Machine-learning estimates, not calculations

crystal & theory & remark & work of separation [J/m²] \\
\hline
tantalum nitride (112̄0) (P6̄2m) on β-Ta₂N(112̄1̄) & ML-r2SCAN+rVV10 & - & 3.87 \\
Fm-3m NbC(100) on P42/mnm GeO2(100) & ML-r2SCAN+rVV10 & this method failed a lab check: work of separation & 1.3 \\
L12 ScRh₃(100) on tetragonal ditantalum silicide (101) & ML-r2SCAN+rVV10 & - & 5.36 \\
hexagonal gallium(II) sulfide (0001) on rhombohedral RbSmS₂(0001) & ML-r2SCAN+rVV10 & - & 0.18 \\
tetragonal V₃B₂(201) on tetragonal molybdenum disilicide (001) & ML-r2SCAN+rVV10 & - & 4.03 \\
trigonal titanium ditelluride (0001) on tetragonal zinc fluoride (100) & ML-r2SCAN+rVV10 & this method failed a lab check: work of separation & 0.3 \\
cubic LaNi₂(111) on trigonal praseodymium oxysulfide (0001) & ML-r2SCAN+rVV10 & this method failed a lab check: work of separation & 1.24 \\
Nowotny–Juza lithium zinc phosphide (110) on cubic Ca₃BiN(110) & ML-r2SCAN+rVV10 & - & 1.17 \\